Surrogate-model predictions for known or invented materials (not simulated directly)

With ML-HSE06+SOC, we obtain for the junction between GaAs$_{0.5625}$P$_{0.3125}$Sb$_{0.125}$ and GaAs on a (001) AlP$_{0.9375}$Sb$_{0.0625}$ substrate an estimated band gap E$_{g}$ of GaAs of 1.41 eV. Calculations on HfGaCuAl (P$\bar{3}$m1, trigonal) with ML-r2SCAN yield an interband contribution to ε$_{2}$ at 3 eV of 17.9. With ML-r2SCAN+rVV10, we obtain for Cs$_{4}$CaH$_{4}$Te (I4/m, tetragonal) an elastic modulus of 18.1 GPa. With ML-r2SCAN, we obtain for BeNbB$_{2}$ (P4/mmm, tetragonal) a R at λ = 633 nm of 47.1 %. Calculations on GaCu$_{4}$Ag (F$\bar{4}$3m, cubic) with ML-r2SCAN yield a magnetisation μ$_{0M}$ of 0.040 T. Calculations on PrAlSbAu$_{3}$C (P4/mbm, tetragonal) with ML-r2SCAN yield an interband contribution to ε$_{2}$ at 0.5 eV of 41.9. With ML-r2SCAN+rVV10, we obtain for BaCaPdIn (R3m, rhombohedral) an interband contribution to ε$_{2}$ at 1.25 eV of 18.7. With ML-r2SCAN, we obtain for Ca$_{3}$BaMg$_{4}$ (P4/mmm, tetragonal) a bulk resistivity × electron mean free path of 16.3 ×10⁻¹⁶ Ω m².